Estimates for ideal, clean interfaces

According to ML-predicted r2SCAN+rVV10, Pnma GeSe(100) on R-3c MgCO3(10-14) has a work of separation per unit area of 0.3 J m-2.
At the ML-predicted r2SCAN+rVV10 level, a Pb(100)/TiAl(101) junction shows a work of separation per unit area of 1.7 J m-2.
At the ML-predicted r2SCAN+rVV10 level, an Ag(111)/PtTe(0001) junction shows a work of separation per unit area of 1.1 J m-2.
At the ML-predicted r2SCAN+rVV10 level, a Ti3InN(111)/Os(0001) junction shows a work of separation per unit area of 5.1 J m-2.
According to ML-predicted r2SCAN+rVV10, a TiTe2(0001)/Nb2B3(010) junction has a work of separation per unit area of 1.9 J m-2.
At the ML-predicted r2SCAN+rVV10 level, a MoB(001)/cubic NbN(100) junction shows a work of separation per unit area of 3.9 J m-2.
According to ML-predicted r2SCAN+rVV10, P4/mmm MnIr(110) on P63mc CdSe(10-10) (remark: this method failed a lab check: work of separation) has a work of separation per unit area of 1.6 J m-2.
At the ML-predicted r2SCAN+rVV10 level, a SrSb2O6(11-20)/PbO(100) junction shows a work of separation per unit area of 0.5 J m-2.
At the ML-predicted r2SCAN+rVV10 level, Fm-3m Co2FeAl(111) on P-3m1 Ag2F(01-11) shows a work of separation per unit area of 2.3 J m-2.
According to ML-predicted r2SCAN+rVV10, I4/mcm Ta2Ni(101) on Cmcm ScSi(001) has a work of separation per unit area of 3.6 J m-2.
At the ML-predicted r2SCAN+rVV10 level, a Sr(10-11)/TiS3(001) junction (remark: this method failed a lab check: work of separation) shows a work of separation per unit area of 2.1 J m-2.
At the ML-predicted r2SCAN+rVV10 level, a Mo3B2(201)/V3Sn(110) junction shows a work of separation per unit area of 5.5 J m-2.
At the ML-predicted r2SCAN+rVV10 level, a TbMg(100)/Fe2B(101) junction shows a work of separation per unit area of 3.1 J m-2.
At the ML-predicted r2SCAN+rVV10 level, I4/mmm MoSi2(110) on R3m MoS2(0001) (remark: this method failed a lab check: work of separation) shows a work of separation per unit area of 0.7 J m-2.
At the ML-predicted r2SCAN+rVV10 level, Pnnm RuAs2(101) on Pa-3 RuTe2(100) shows a work of separation per unit area of 2 J m-2.
At the ML-predicted r2SCAN+rVV10 level, a Ru(10-11)/HfGe2(021) junction shows a work of separation per unit area of 3.5 J m-2.
At the ML-predicted r2SCAN+rVV10 level, a MgTiO3(0001)/ZnGeO3(0001) junction shows a work of separation per unit area of 2.2 J m-2.
According to ML-predicted r2SCAN+rVV10, a LaPd3(100)/Hf5Te4(110) junction has a work of separation per unit area of 2.2 J m-2.
At the ML-predicted r2SCAN+rVV10 level, I41/amd Sn(110) on P63/mmc LaSeF(10-10) (remark: this method failed a lab check: work of separation) shows a work of separation per unit area of 0.5 J m-2.
According to ML-predicted r2SCAN+rVV10, Cmcm LaRh(010) on Cmcm TiSi2(001) has a work of separation per unit area of 2.1 J m-2.
According to ML-predicted r2SCAN+rVV10, a tetragonal MoO2(001)/ZrN(100) junction has a work of separation per unit area of 2.8 J m-2.
According to ML-predicted r2SCAN+rVV10, a Nb3B4(001)/CaTi2O4(010) junction has a work of separation per unit area of 3.9 J m-2.
According to ML-predicted r2SCAN+rVV10, an α-W(110)/Co2MnSi(110) junction has a work of separation per unit area of 5.2 J m-2.
According to ML-predicted r2SCAN+rVV10, a VN(100)/Zr2Ni(211) junction has a work of separation per unit area of 3.5 J m-2.